Learned estimates of DFT results for known or invented materials

Hf2TiBi2 (Cmc2_1, no. 36) by ML-DFT-r2SCAN => rms electron group velocity at E_F 2.51 ×10⁵ m/s
Hf8Bi7PS8 (P4mm, no. 99) by ML-DFT-r2SCAN => rms electron group velocity at E_F 7.00 ×10⁵ m/s
Mg3Pd3Al (R-3m) by ML-DFT-r2SCAN => rms electron group velocity at E_F 7.29 ×10⁵ m/s
Sc8Bi3As3 (P4/mnc, no. 128) by ML-r²SCAN+rVV10 => rms electron group velocity at E_F 2.20 ×10⁵ m/s
Mg2Pt5Zn5 (Pmmm, no. 47) by ML-DFT-r2SCAN => rms electron group velocity at E_F 8.9 ×10⁵ m/s
V2Pt3 (Cmcm, no. 63) by ML-DFT-r2SCAN => rms electron group velocity at E_F 2.53 ×10⁵ m/s
Ti6Zn23 (Fm-3m, no. 225) by ML-DFT-r2SCAN => rms electron group velocity at E_F 2.96 ×10⁵ m/s
Sr3Rh2P (Immm) by ML-DFT-r2SCAN => rms electron group velocity at E_F 5.24 ×10⁵ m/s
Y2IrPt3Al4 (P-4m2, no. 115) by ML-DFT-r2SCAN => rms electron group velocity at E_F 4.71 ×10⁵ m/s
Y3Zn2Sn (P4/mmm, no. 123) by ML-DFT-r2SCAN => rms electron group velocity at E_F 4.09 ×10⁵ m/s
SnGeW2 (Immm, no. 71) by ML-DFT-r2SCAN => rms electron group velocity at E_F 5.10 ×10⁵ m/s
Y3PbS2 (P-3m1, no. 164) by ML-DFT-r2SCAN => rms electron group velocity at E_F 5.16 ×10⁵ m/s
Mg8Au2In (C2/m, no. 12) by ML-DFT-r2SCAN => rms electron group velocity at E_F 9.1 ×10⁵ m/s
BaSr2Zn6 (P6/mmm) by ML-DFT-r2SCAN => rms electron group velocity at E_F 5.66 ×10⁵ m/s
Sr3Ge2N2 (P2_1/m, no. 11) by ML-DFT-r2SCAN => rms electron group velocity at E_F 5.29 ×10⁵ m/s
CoBe2 (P63/mmc) by ML-DFT-r2SCAN => rms electron group velocity at E_F 3.39 ×10⁵ m/s
HfAl8Cr3NiAg3 (P3m1, no. 156) by ML-DFT-r2SCAN => rms electron group velocity at E_F 3.64 ×10⁵ m/s
Hf2Zn2Al (P4/mbm) by ML-DFT-r2SCAN => rms electron group velocity at E_F 4.33 ×10⁵ m/s
Mg3Cd6Ag14Pt10Rh6 (C2/m) by ML-DFT-r2SCAN => rms electron group velocity at E_F 4.28 ×10⁵ m/s
Ba2Be3Zn (R-3m, no. 166) by ML-DFT-r2SCAN => rms electron group velocity at E_F 4.27 ×10⁵ m/s
SrNb8ZnGe6O2 (P4mm, no. 99) by ML-DFT-r2SCAN => rms electron group velocity at E_F 3.71 ×10⁵ m/s
La3Ge4Al7 (C2/m) by ML-DFT-r2SCAN => rms electron group velocity at E_F 4.79 ×10⁵ m/s
La6Ag2CoRu (Fm-3m, no. 225) by ML-DFT-r2SCAN => rms electron group velocity at E_F 3.35 ×10⁵ m/s
ScTa4C5 (R-3m, no. 166) by ML-DFT-r2SCAN => rms electron group velocity at E_F 6.68 ×10⁵ m/s